ML estimates for materials that may not exist:

When Ir(111)/1L SnSe2 is calculated with ML-r2SCAN+rVV10, the work per unit area to rigidly separate the interface is 2.80 J/m².
When NaTaWO6 (R3) is calculated with ML-DFT-r2SCAN (remark: without LO-TO splitting), the highest optical phonon frequency at Γ is 988 cm^-1.
We ran ML-vdW-DF-cx on TiZr2N2 (P-3m1) and found that its formation energy per atom is -1.58 eV per atom.
When Ba2Ce3Si6 (P21) is calculated with ML-r2SCAN, quasi-harmonic to first order, the direction-averaged linear expansion coefficient αL(300 K) computed with the r2SCAN functional is 11.9 10⁻⁶/K.
When interstitial O (O_{i}) in ordered Cd0.25Zn0.75O (Cm) is calculated with ML-DFT-HSE06 (remark: further charges may be stable), the (+1/0) charge transition level above the VBM is 0.64 eV.
When a-Se-S-Ga (30 at.% S and 4 at.% Ga, balance Se) is calculated with ML-r2SCAN with HSE06's shift (remark: a learned potential made the glass; this method failed a lab check), the estimated optical band gap Eg from the Tauc plot is 1.60 eV.
We ran ML-DFT-HSE06 on a La-on-Ba substitution (La_{Ba}) in BaMg5As4 (P-3m1) (remark: further charges may be stable) and found that its (+1/0) charge transition level above the VBM is 1.38 eV.
We ran ML-HSE06 + SOC on the Zn0.875Cd0.125O/Ga0.9375Al0.0625N heterojunction on a (0001) Al0.25Ga0.75N substrate (remark: this method failed a lab check) and found that its band offset CBM(Al0.0625Ga0.9375N) − CBM(Cd0.125Zn0.875O) is 0.77 eV.
When Ba6Te3Se2S (P21/c) is calculated with ML-r2SCAN+rVV10, the average electron effective mass is 0.44 m_e.
When Ti3C2Cl2/1L MoTe2 is calculated with ML-r2SCAN+rVV10, the work per unit area to rigidly separate the interface is 0.26 J/m².
When InNb2O6 (C2/c) is calculated with ML-r2SCAN+U (remark: without LO-TO splitting), the highest optical phonon frequency at Γ is 851 cm^-1.
We ran ML-r2SCAN+rVV10 with HSE06 band edges on a Rb vacancy (V_{Rb}) in Rb2AgTaS4 (Pnn2) (in the growth that favours it most) (remark: further charges may be stable) and found that its defect formation energy at mid-gap is 0.20 eV.
We ran ML-DFT-r2SCAN on Ba7Ac2NpU3N14 (Cc) and found that its r2SCAN-calculated ε_inf is 7.54.
When the Cl interstitial (Cl_{i}) in BSe (C2/m) is calculated with an ML model of the study of a defect (r2SCAN+rVV10, against HSE06's band edges) (remark: further charges may be stable), the E_form (mid-gap Fermi level, growth conditions favoring the defect) is 3.98 eV.
When a-Se-As-Sb (23 at.% As and 21 at.% Sb, balance Se) is calculated with ML-DFT-HSE06 (remark: a learned potential made the glass), the estimated gap without tail states is 1.96 eV.
We ran ML-r2SCAN+rVV10 on a-Ga-Se-Te (34 at.% Se and 22 at.% Te, balance Ga) (remark: a learned potential made the glass) and found that its density is 5.06 g cm⁻³.
When LiLa18Al6Ni3 (P4332) is calculated with ML-DFT-r2SCAN, the plasma frequency ωp is 1.43 eV.
When rhombohedral Al2O3(0001) on a RbAlF4(001) substrate is calculated with ML-r2SCAN+rVV10 with HSE06 band edges, the band offset VBM(Al2O3) − VBM(RbAlF4) is 2.34 eV.
We ran ML-DFT-r2SCAN on a neutral S vacancy (V_{S}) in ordered AgTiTe1.5S0.5 (C2) (S-rich) and found that its formation enthalpy is 3.42 eV.
We ran ML-r2SCAN with hybrid band edges on SiGe3 covered by a-Sc2O3 (remark: a learned potential made the glass; this method failed a lab check) and found that its conduction band offset (Sc2O3 relative to SiGe3) is 2.28 eV.
We ran an ML model of a dielectric-dependent hybrid + SOC on the PbGe0.75Hf0.25O3/PbSnO3 heterojunction on a (001) SrTiO3 substrate (remark: this method failed a lab check) and found that its band offset CBM(PbSnO3) − CBM(PbHf0.25Ge0.75O3) is -0.10 eV.
We ran ML-DFT-r2SCAN on the (21-30) surface of Ti3Mn2Ge3 (P63/mcm) and found that its work function Φ is 4.51 eV.
We ran ML-DFT-HSE06 on LiGaU2O8 (P2/c) and found that its estimated band gap Eg is 3.63 eV.
When the (10-12) surface of Sc3Te2Se (P-3m1) is calculated with ML-r2SCAN+rVV10, the work function Φ is 3.20 eV.
We ran ML-DFT-HSE06 on Li on Mg's site in BaMgF4 (Cmc21) (remark: further charges may be stable) and found that its (0/-1) charge transition level above the VBM is 1.29 eV.
When a neutral Pt vacancy in Sc3Cu12Te4Pt8W (I-42m) (Pt-rich) is calculated with ML-DFT-r2SCAN, the formation enthalpy is 1.34 eV.
When Bi12Ta3ReO28 (P1) is calculated with ML-DFT-r2SCAN (remark: without LO-TO splitting), the highest optical phonon frequency at Γ is 854 cm^-1.
When amorphous silicon lithium zirconium oxide (Si0.66Li0.21Zr0.13O1.685) is calculated with ML-r2SCAN+rVV10 (remark: a learned potential made the glass), the energy of formation ΔEf is -2.99 eV per atom.
We ran ML-DFT-r2SCAN on KLiO (Pnma) and found that its r2SCAN-calculated ε_inf is 2.83.
We ran ML-DFT-r2SCAN on SrRuB (P4/nmm) and found that its estimated band gap Eg is 0.00 eV.
When the (0001) surface of CuGaTeS (P3m1) is calculated with ML-r2SCAN+rVV10, the E_surf is 0.40 J/m².
When Er3Si5/AlN(10-10) is calculated with ML-r2SCAN with HSE06 band edges (remark: this method failed a lab check; 4f levels left out), the Ec − EF at the interface is 2.33 eV.